Neural-network predictions for known or invented materials.

Na15SnGe8P [Cmcm] was studied in ML-r²SCAN, where its mean electron effective mass equals 0.269 m_e. Fd-3m Ge(110) on Fm-3m SnTe(110) was studied in ML-r2SCAN+rVV10 with HSE06 band edges, where its valence offset (film less substrate) equals -0.07 eV.